Machine-learning estimates for materials that may not exist:

β-Al₁.₂₅In₀.₅Ga₀.₂₅O₃/β-Al₁.₅Ga₀.₅O₃ interface (substrate: β-In₀.₅Ga₁.₅O₃(2̄01)) / an ML model of a dielectric-dependent hybrid+SOC (remark: this method failed a lab check) / VBO (β-Al₁.₂₅In₀.₅Ga₀.₂₅O₃ relative to β-Al₁.₅Ga₀.₅O₃) 0.28 eV